Neural-network predictions for real and hypothetical materials.

When GaRu₂Ge (Fm3̄m) is calculated with ML-DFT-r2SCAN, the reflectance (550 nm) is 42.2 %.
When La3Mg4Si4 (Immm) is calculated with ML-DFT-r2SCAN, the interband ε2 (0.75 eV) is 21.2.
When Au₆MnMo (P4/mmm) is calculated with ML-DFT-r2SCAN, the resistivity times mean free path is 16.0 ×10⁻¹⁶ Ω m².
When HfZnCaO₄ (P2₁/m) is calculated with ML-DFT-r2SCAN, the hole density of states mass is 3.9 m_e.
We ran ML-DFT-r2SCAN on Pt₅Rh₂Ca₂ (R3̄m) and found that its lowest plasma frequency is 2.64 eV.
We ran ML-r²SCAN+rVV10 on BaPb₃I₈ (R3̄m) (at a temperature of 300 K) and found that its four phonon percent of heat carrying phonons scattering is 17.0.
We ran ML-DFT-r2SCAN on Ni₉ZrHf₂ (P6₃/mmc) and found that its interband ε2 (5 eV) is 9.2.
We ran ML-DFT-r2SCAN on MgSrAsF (P4/nmm) (at a temperature of 300 K) and found that its lattice thermal diffusivity is 2.64 mm²/s.
We ran ML-DFT-r2SCAN on Ni₄MgLa₂As₃ (P4̄m2) and found that its sunlight absorbed by an opaque piece is 49.5 %.
We ran ML-r²SCAN+U and HSE06 on GeCu₃N₉ (P6₃mc) and found that its largest thickness coupling k2 is 1.19 %.
We ran ML-DFT-r2SCAN on BaMgGeO4 (P212121) and found that its vibrational free energy (100 K) is 62.8 meV/atom.
When Cu₂CrMn₆TaHf (Imma) is calculated with ML-DFT-r2SCAN, the mean sound speed is 3.24 km/s.